Predictions of a model fitted to DFT

| formula | space group | theory | remark | result |
|---|---|---|---|---|
| amorphous Si40Mo35B25 oxide | - | ML-r²SCAN | a learned potential made the glass | dielectric constant κ (static) 5.92 |
| SrSi in contact with In2AsP(001) | - | ML-r2SCAN with HSE06 band edges | this method failed a lab check | ΦBn -0.33 eV |
| CrGe on H-terminated diamond(111) | - | ML-r2SCAN with HSE06 band edges | this method failed a lab check | ΦBn 4.81 eV |
| orthorhombic Te2CoNi(103) surface | Pmmm, #47 | ML-r²SCAN | - | WF 4.75 eV |